# Predictions of a model fitted to DFT (not calculations)

[ML-r²SCAN+U] Li3FeCr2O6 in C2/m, at 300 K: c-axis phonon thermal conductivity kph = 6.1 W/m·K
[ML-r²SCAN+U] FeCuO4 in No. 109, T = 300 K: c-axis phonon thermal conductivity kph = 15.9 W/m·K
[ML-r²SCAN+U] Cd2(OH)3F in No. 12, T = 300 K: c-axis phonon thermal conductivity kph = 2.99 W/m·K
[ML-r²SCAN+U] InCoBSbO6 in C2, at 300 K: c-axis phonon thermal conductivity kph = 3.48 W/m·K
[ML-DFT-r2SCAN] Tl2Nb4O11 in No. 12, T = 300 K: c-axis phonon thermal conductivity kph = 1.03 W/m·K
[ML-r²SCAN+rVV10] Rb2Si2S5 in No. 15, T = 300 K: c-axis phonon thermal conductivity kph = 0.51 W/m·K
[ML-DFT-r2SCAN] Mg2Mn4C12N21 in No. 13, T = 300 K: c-axis phonon thermal conductivity kph = 4.6 W/m·K
[ML-DFT-r2SCAN] GdGaHf2O7 in P21/c, at 300 K: c-axis phonon thermal conductivity kph = 3.56 W/m·K
[ML-r²SCAN+rVV10] Ga2Se2S in Cc, at 300 K: c-axis phonon thermal conductivity kph = 6.0 W/m·K
[ML-DFT-r2SCAN] RbPr(SO4)2 in R3, at 300 K: c-axis phonon thermal conductivity kph = 0.99 W/m·K
[ML-r²SCAN+U] Bi2PdMnO6 in No. 15, T = 300 K: c-axis phonon thermal conductivity kph = 2.57 W/m·K
[ML-r²SCAN+rVV10] NaTlCd2Te4 in I-42m, at 300 K: c-axis phonon thermal conductivity kph = 0.99 W/m·K
[ML-DFT-r2SCAN] Ca6YGd(BO3)6 in No. 148, T = 300 K: c-axis phonon thermal conductivity kph = 1.47 W/m·K
[ML-r²SCAN+U] KFeV2O7 in No. 2, T = 300 K: c-axis phonon thermal conductivity kph = 1.30 W/m·K
[ML-DFT-r2SCAN] actinium oxychloride in No. 166, T = 300 K: c-axis phonon thermal conductivity kph = 1.99 W/m·K
[ML-DFT-r2SCAN] EuPdF7 in No. 4, T = 300 K: c-axis phonon thermal conductivity kph = 1.10 W/m·K